Machine-learning estimates, not calculations

1. 4H-SiC (P63mc), In-on-C substitution and O at a site normally held by C side by side: estimated HSE06 (remark: shallow levels aren't counted) energy of the +3/+2 transition above the valence band top 0.13 eV